ML estimates for possibly hypothetical materials (not first-principles results)

Within ML-r²SCAN, BaAuAl₉ in P3m1, no. 156 is found to have an Im ε_inter at ħω = 2 eV of 32.9.

Within ML-r²SCAN, LaNb in Pm-3m is found to have an Im ε_inter at ħω = 2 eV of 23.6.

Hf₁₂VNi₅MoRh₅ in I4/mmm, no. 139 was studied in ML-r²SCAN, where its Im ε_inter at ħω = 2 eV equals 17.4.

SrScAuZn in P4mm, no. 99 was studied in ML-r²SCAN, where its Im ε_inter at ħω = 2 eV equals 9.3.

Within ML-r²SCAN, Na₂Y₂Sn₂Pb₃N₂ in Pccm, no. 49 is found to have an Im ε_inter at ħω = 2 eV of 16.9.

Within ML-r²SCAN, La₂Mg₁₅Zn₂ in Amm2, no. 38 is found to have an Im ε_inter at ħω = 2 eV of 17.9.

LaMg₂GaGe in I4mm, no. 107 was studied in ML-r²SCAN, where its Im ε_inter at ħω = 2 eV equals 19.1.

Sc₄SiN₂S in P6̄m2, no. 187 was studied in ML-r²SCAN, where its Im ε_inter at ħω = 2 eV equals 11.6.

Within ML-r²SCAN, La₃Ni₂Al₇ in R3̄m, no. 166 is found to have an Im ε_inter at ħω = 2 eV of 27.2.

La₂Rh₃PtP₄ in P4̄m2, no. 115 was studied in ML-r²SCAN, where its Im ε_inter at ħω = 2 eV equals 12.0.

Within ML-r²SCAN, Sc4As2Pd3Ru in P3m1 is found to have an Im ε_inter at ħω = 2 eV of 15.4.

Within ML-r²SCAN, BaPd5P2 in Immm is found to have an Im ε_inter at ħω = 2 eV of 11.7.